Every entry in this file is a machine-learned estimate of what the listed functional would return, not a calculated or measured result. Some random noise has been added.

We consider amorphous Al2O3 on Si3Ge(001) with a single W interstitial at the interface (remark: an idealized interface; a learned potential made the glass), for which the ML-r2SCAN interface segregation energy (lowest-energy interface site minus semiconductor bulk site) is -0.06 eV.
We report the ML-r2SCAN best-site segregation energy (interface minus semiconductor interior) for the S-on-Si substitution at the interface of SiGe(110) with an overlayer of ScSi (remark: an idealized interface) as -3.6 eV.
The dopant segregation energy (positive if the dopant prefers the semiconductor interior to every interface site) obtained with ML-r2SCAN for a substitutional N atom located at the Si(001)/EuSi2 boundary (remark: an idealized interface) is -4.4 eV.
System: interstitial Li at the interface of GdSi2 on Si(110) (remark: an idealized interface); functional: ML-r2SCAN; segregation energy per atom (most stable interface position minus a position inside the semiconductor): -0.5 eV.
